Learned estimates of DFT results for real and hypothetical materials.

* double perovskite LiLa2OsO6, vacancy-mediated O self-diffusion, ion charge: -2, path: the easiest: ML-r2SCAN on a learned potential's paths E_mig 1.0 eV
* CuNi2 (C2/c), Ni migration by the interstitial mechanism, path: the easiest: ML-r2SCAN on a learned potential's paths E_mig 0.2 eV
* NiSc2TiO6 (R3), Ti hopping between interstitial positions, ion charge: 2, path: the easiest: ML-HSE06 on a learned potential's paths E_mig 2.1 eV
* Ba2Ce5O9 (P4/mmm), vacancy-mediated O self-diffusion, path: the easiest: ML-r2SCAN on a learned potential's paths E_mig 1.0 eV
* PbS (P4/nmm), vacancy-mediated S self-diffusion, path: the easiest: ML-r2SCAN+rVV10 on a learned potential's paths E_mig 0.8 eV
* BaPtO3 (Cmce), vacancy-mediated O self-diffusion, ion charge: -2, path: the easiest: ML-r2SCAN on a learned potential's paths E_mig 1.5 eV
* ScAl3TlN5 (Cmm2), vacancy-mediated Al self-diffusion, ion charge: 3, path: the easiest: ML-r2SCAN on a learned potential's paths E_mig 2.5 eV
* HgCa2O3 (R-3m), vacancy-mediated Ca self-diffusion, ion charge: 2, path: the easiest: ML-HSE06 on a learned potential's paths E_mig 1.2 eV